# Approximate values from a learned model for known or invented materials

Calculations on CuPt3Zn4 [P4/mmm] with ML-r²SCAN yield a formation energy of -0.50 eV per atom.

With ML-r²SCAN+rVV10 with HSE06 band edges, we obtain for cubic KCl(100) on tetragonal PtS(112), lattice match 2 a valence offset (film less substrate) of -3.02 eV.

Calculations on a Ga dopant on a Sn site (GaSn) in barium copper tin selenide [I222] with ML-HSE06 (remark: further charges may be stable) yield a transition level above valence band (0/-1) of 0.04 eV.

With ML-r²SCAN+rVV10, we obtain for the Mg(0001)–MgTiO3(10−14) (ilmenite type) interface (remark: this method failed a lab check) a work of separation of 0.94 J/m².

With ML-HSE06, we obtain for K2Cr2UTe6 [C2/m] an estimated band gap of 0.66 eV.

With ML-r²SCAN+U, we obtain for Li2Co3O6 [Cc] a shear modulus of 80 GPa.

Calculations on amorphous 67.9B2O3·15.6Li2O·16.5SiO2 with ML-r²SCAN with HSE06's shift (remark: a learned potential made the glass; this method failed a lab check) yield an estimated Tauc gap of 7.65 eV.

Calculations on the β-Al1.5In0.25Ga0.25O3–β-Al0.5In0.5GaO3 heterointerface grown on β-Al0.5Ga1.5O3(001) with an ML model of a dielectric-dependent hybrid+SOC (remark: this method failed a lab check) yield a hole barrier from the first layer into the second of -0.55 eV.

Calculations on In0.5Ga0.5As/In0.6875Al0.125Ga0.1875As0.1875P0.8125 on InP(001) with ML-HSE06+SOC (remark: this method failed a lab check) yield an electron barrier from the first layer into the second of 0.41 eV.

With ML-r²SCAN, we obtain for YMg5Pd [Cmcm] a formation energy of -0.30 eV per atom.

With ML-RPBE, we obtain for the (0001) surface of CuNi2PtTe6 [P-31m] an adsorption energy of CH3 by RPBE of 1.14 eV.

With ML-HSE06, we obtain for the (11-1) surface of NaAc2OsO6 [P21/c] (from the bulk band edges) an ionization potential of 4.09 eV.